Calculated results with some random noise added

crystal, space group, system, theory, remark, result
monoclinic HfO2, P21/c, Sc on Hf's site next to Sn on Hf's site, approximate HSE06 hybrid DFT, -, transition level above valence band (+2/0) 0.11 eV
MoS2, P63/mmc, "Cu migration by the interstitial mechanism, bulk 2H, charge +1", approximate HSE06 hybrid DFT, -, migration barrier (within the (0 0 1) plane) 0.16 eV
B3 AlAs, -, V_{As}-H_{i} associate, approximate HSE06 hybrid DFT, -, binding energy (positive if they attract) (v_As(0) + H_i(-1) → v_As–H_i(-1)) 1.37 eV
anatase TiO2, I41/amd, "diffusion of the Sr_{Ti}-V_{Ti} complex, 6- charge state", approximate r2SCAN meta-GGA, "The guest and the vacancy have formal charges of one sign, so they may repel, and be kept together only by the definition", migration barrier (along [1 0 0]) 1.73 eV
bixbyite In2O3, Ia-3, Sn on In's site next to Ti on In's site, approximate HSE06 hybrid DFT, -, binding energy (positive if they attract) (Fermi level at the host's own trapped hole's level) -0.54 eV
hafnon (HfSiO4), -, P_{Si}-V_{Si} associate, approximate HSE06 hybrid DFT, P_Si–v_Si can rearrange into a lower defect; v_Si(0) can rearrange into a lower defect; v_Si can rearrange into a lower defect, binding energy (positive if they attract) (between neutral defects) 5.08 eV
fluorite-type CaF2, Fm-3m, "interstitial Si (Si_{i}) diffusion, neutral charge state", approximate r2SCAN meta-GGA, -, migration barrier (in all three dimensions) 0.41 eV
monoclinic ZrO2, P21/c, La_{Zr}-Y_{Zr} associate, approximate HSE06 hybrid DFT, the host may rearrange around La_Zr–Y_Zr(+2); the host may rearrange around La_Zr(+2); the host may rearrange around Y_Zr(+1), binding energy (positive if they attract) (Fermi level at the host's own trapped hole's level) 0.74 eV
wurtzite ZnO, P63mc, "diffusion of the In_{Zn}-V_{Zn} complex, 1- charge state", approximate HSE06 hybrid DFT, -, migration barrier (within the (0 0 1) plane) 1.05 eV
ZrSiO4, I41/amd, vacancy of O next to a vacancy of Zr, approximate HSE06 hybrid DFT, v_O–v_Zr(-4) may not be converged, transition level above valence band (-2/-4) 4.73 eV
Si2N2O, Cmc21, C_{N}-H_{i} associate, approximate HSE06 hybrid DFT, -, binding energy (positive if they attract) (C_N(-1) + H_i(+1) → C_N–H_i(0)) 2.99 eV
wurtzite GaN, -, C_{Ga}-Sc_{Ga} associate, approximate HSE06 hybrid DFT, -, transition level above valence band (+2/+1) 0.39 eV
4H-SiC, -, Ga_{Si}-O_{i} associate, approximate HSE06 hybrid DFT, -, binding energy (positive if they attract) (Ga_Si(-1) + O_i(+1) → Ga_Si–O_i(0)) 0.77 eV
bulk 2H-WS2, P63/mmc, "interstitial Mn (Mn_{i}) diffusion, 2+ charge state, unpaired electrons: 5", approximate r2SCAN meta-GGA, -, migration barrier (within the (0 0 1) plane) 0.47 eV
rutile GeO2, P42/mnm, As_{Ge}-N_{O} associate, approximate HSE06 hybrid DFT, As_Ge–N_O(+4) has rearranged away from the named sites; As_Ge–N_O(+4) may not be converged, binding energy (positive if they attract) (As_Ge(+1) + N_O(+3) → As_Ge–N_O(+4)) -0.03 eV
diamond cubic Si, Fd-3m, In_{Si}-Pt_{Si} associate, approximate HSE06 hybrid DFT, -, binding energy (positive if they attract) (between neutral defects) 1.41 eV
beta-Si3N4, P63/m, O_{N}-O_{i} associate, approximate HSE06 hybrid DFT, the host may rearrange around O_i(-2), binding energy (positive if they attract) (O_N(+1) + O_i(-2) → O_N–O_i(-1)) 3.48 eV
2H-WSe2, -, N_{Se}-N_{Se} associate, approximate HSE06 hybrid DFT, -, binding energy (positive if they attract) (Fermi level at the valence band's top) 0.18 eV
cubic GaAs, -, S_{As}-V_{As} associate, approximate HSE06 hybrid DFT, the host may rearrange around S_As–v_As(0); S_As–v_As can rearrange into a lower defect; v_As can rearrange into a lower defect, binding energy (positive if they attract) (between neutral defects) 1.78 eV
tetragonal SnO, P4/nmm, "diffusion of the Cl_{O}-V_{O} complex, 1+ charge state", approximate r2SCAN meta-GGA, -, migration barrier (within the (0 0 1) plane) 0.87 eV
corundum Al2O3, R-3c, "diffusion of the S_{O}-V_{O} complex, 2+ charge state", approximate r2SCAN meta-GGA, -, migration barrier (in all three dimensions) 1.79 eV
rhombohedral LaAlO3, R-3c, "interstitial In (In_{i}) diffusion, 1+ charge state", approximate r2SCAN meta-GGA, "r2SCAN's barrier changed by -0.31 eV from the smaller supercell to the larger, so it may not be converged in the cell's size", migration barrier (within the (0 0 1) plane) 0.76 eV
quartz (SiO2), P3221, H_{i}-O_{i} associate, approximate HSE06 hybrid DFT, -, transition level above valence band (+1/0) 2.43 eV
AlN, P63mc, "S migration by the vacancy mechanism, wurtzite, on N's site, paired with a vacancy of N, charge +2", approximate HSE06 hybrid DFT, "The guest and the vacancy have formal charges of one sign, so they may repel, and be kept together only by the definition", migration barrier (within the (0 0 1) plane) 4.42 eV
HfZrO4, Pc, "C_{O}-Y_{Zr} associate, alloy in an ordered configuration", approximate HSE06 hybrid DFT, -, transition level above valence band (-1/-2) 3.51 eV
La2O3, P-3m1, "W migration by the interstitial mechanism, hexagonal, charge +6", approximate r2SCAN meta-GGA, -, migration barrier (within the (0 0 1) plane) 1.54 eV
fcc Pt, Fm-3m, interstitial He (He_{i}) diffusion, approximate r2SCAN meta-GGA, -, migration barrier (in all three dimensions) 0.26 eV
fcc Ni, Fm-3m, interstitial B (B_{i}) diffusion, approximate r2SCAN meta-GGA, -, migration barrier (in all three dimensions) 1.79 eV
diamond-cubic Ge, Fd-3m, Bi on Ge's site next to a vacancy of Ge, approximate HSE06 hybrid DFT, -, transition level above valence band (-1/-2) 0.2 eV